# Predictions of a model fitted to DFT for materials that may not exist

Within ML-r2SCAN, Li2Ru (I4/mcm, tetragonal) is found to have an estimated energy gap of 0.0 eV.
Within ML-r2SCAN, Y3TePtSe4 (P-3m1) is found to have an elastic shear modulus of 13 GPa.
Within ML-HSE06, Sb2O2(SeO3) (Aem2, orthorhombic) is found to have an optical permittivity ε_opt of 4.3.
Within ML-r2SCAN, the (001) facet of Pd2GaAl8 (C2/m, monoclinic) is found to have a surface energy σ of 1.1 J m-2.